Machine-learning estimates, not calculations

Crystal & Method & Interface separation energy [J m⁻²] \\
\hline
CoPt(001) [P4/mmm]/Ta$_5$N$_6$(0001) [P6$_3$/mcm] & ML-predicted r²SCAN+rVV10 & 3 \\
Tm$_2$O$_3$(110) [Ia$\bar{3}$]/ZnCr$_2$O$_4$(110) [Fd$\bar{3}$m] & ML-predicted r²SCAN+rVV10 & 1.8 \\